Surrogate-model predictions

- wurtzite BeO in P63mc, In on Be's site next to P on Be's site: ML-predicted DFT-HSE06 pairing energy (energy cost of separating the pair) for (In_{Be}-P_{Be})[0] formed from In_{Be}[+] + P_{Be}[-] 1.54 eV